Estimates for ideal, clean interfaces

Crystal  Method  Remark  Work of separation W_sep [J m⁻²]
P4/mmm FeNi(100) on Cmcm BaZnOS(110)  estimated r2SCAN+rVV10  this method failed a lab check: work of separation  1.9
Fe3O4(100) on top of ZrTe(10-10)  estimated r2SCAN+rVV10  -  0.8
SrTa2O6(100) on top of cubic ZnS(110)  estimated r2SCAN+rVV10  -  1
LaPt2(110) on top of AgSbF6(110)  estimated r2SCAN+rVV10  this method failed a lab check: work of separation  4
RhTe(10-11) on top of NiSb(0001)  estimated r2SCAN+rVV10  -  2.7
YSi(010) on top of YbSi2(10-11)  estimated r2SCAN+rVV10  -  1.8
ZnGa2O4(100) on top of Ag2SO4(011)  estimated r2SCAN+rVV10  -  1.1
Al(110) on top of ScPd3(111)  estimated r2SCAN+rVV10  -  3.1
V3B2(100) on top of SrTa2O6(100)  estimated r2SCAN+rVV10  this method failed a lab check: work of separation  2.1
PbSe(100) on top of NiF2(100)  estimated r2SCAN+rVV10  -  0.4
MnIr(112) on top of ScGe(001)  estimated r2SCAN+rVV10  -  3.5
NdMg2(110) on top of Mo3B2(100)  estimated r2SCAN+rVV10  -  3.3